Estimated by a model fitted to DFT

Q: What does ML-estimated r2SCAN+rVV10 give for Si3Ge (112) [P-4m2] [diamond structure (110)] on an YScO3 (100) [Pnma] substrate?
A: The work of separation (WoS) is 1.87 J/m2.

Q: What does ML-estimated r2SCAN+rVV10 give for Ni2Si (100) [Pnma] on a PdSi (011) [Pnma] substrate?
A: The work of separation (WoS) is 3.2 J/m2.

Task: estimate the ML-estimated r2SCAN+rVV10 result for SrPd5 (10-10) [P6/mmm] on a ScB2 (0001) [P6/mmm] substrate.
Answer: work of separation (WoS) 4.56 J/m2

Q: What does ML-estimated r2SCAN+rVV10 give for Re (0001) on corundum-type Ga2O3 (11−20) (remark: this method failed a lab check: a work of adhesion's change between two substrates)?
A: The interfacial cleavage energy is 2.04 J/m2.